Machine-learning estimates, not calculations

Task: estimate the ML-estimated HSE06 result for zinc-site magnesium neighboring zinc-site niobium in sphalerite zinc telluride (remark: shallow levels aren't counted).
Answer: (0/−) defect level above the top of the valence band 1.84 eV